Approximate values: calculated results with some random noise added.

For the segregation energy (from the interior of GaAs) of Al0.5Ga0.5As on GaAs(001) with F incorporated interstitially at the interface (0.78×10¹⁴/cm²), approximate DFT-r2SCAN yields about -0.8 eV.
Turning to the B-on-Al or B-on-Ga substitutional defect at the interface of AlAs on (001) GaAs (0.78×10¹⁴/cm²), the approximate DFT-r2SCAN segregation energy (from the interior of GaAs) amounts to about 0.0 eV.
In the case of Cu as an interstitial at the interface of Si0.5Ge0.5 on Si(110) (1.19×10¹⁴ per cm²) (remark: the alloy is an ordered stand-in), the segregation energy (from the interior of Si) from approximate DFT-HSE06 is -0.01 eV.
This section concerns S replacing Ge or Si at the interface between Ge and the Si(110) substrate (0.8×10¹⁴/cm²), whose segregation energy (from the interior of Ge) in approximate DFT-r2SCAN is 0.08 eV.
We consider Al0.25Ga0.75N on GaN(0001) with F incorporated interstitially at the interface (2.85×10¹⁴/cm²), for which the approximate DFT-r2SCAN segregation energy (from the interior of GaN) is about -0.14 eV.
[approximate DFT-r2SCAN] The segregation energy (from the interior of Si0.5Ge0.5) for the Si0.5Ge0.5/Si(111) interface containing Cu interstitials (0.65×10¹⁴/cm²) (remark: another sort of site lies lower; the alloy is an ordered stand-in) is -0.20 eV.
The approximate DFT-r2SCAN number for the segregation energy (from the interior of GaN) of the Al-on-Ga or Al-on-In substitutional defect at the interface of In0.25Ga0.75N on (0001) GaN (0.71×10¹⁴/cm²) is -0.1 eV.
Density functional theory with approximate DFT-HSE06 puts the segregation energy (from the interior of Ge) for the Si0.5Ge0.5/Ge(001) interface containing F interstitials (1.55×10¹⁴/cm²) (remark: the alloy is an ordered stand-in) at -0.28 eV.
System: the Cd-on-Al or Cd-on-Ga substitutional defect at the interface of AlN on (0001) GaN (2.85×10¹⁴/cm²); functional: approximate DFT-HSE06; segregation energy (from the interior of AlN): -0.04 eV.
Estimated segregation energy (from the interior of Si) for the Si0.75Ge0.25/Si(110) interface containing H interstitials (1.19×10¹⁴/cm²) (remark: the alloy is an ordered stand-in) (approximate DFT-HSE06): -0.09 eV.
Density functional theory with approximate DFT-HSE06 puts the segregation energy (from the interior of Si) for Mg in place of Ge or Si at the interface of Si on Si0.75Ge0.25(001) (1.66×10¹⁴ per cm²) (remark: the alloy is an ordered stand-in) at -0.3 eV.
Density functional theory with approximate DFT-HSE06 puts the segregation energy (from the interior of In0.5Ga0.5As) for C substituting for As at the In0.5Al0.5As/In0.5Ga0.5As(001) heterointerface (1.44×10¹⁴/cm²) at about -0.2 eV.
The approximate DFT-HSE06 segregation energy (from the interior of Si0.5Ge0.5) for the Si0.5Ge0.5/Si(110) interface containing Cl interstitials (1.19×10¹⁴/cm²) (remark: the alloy is an ordered stand-in) is about 0.0 eV.
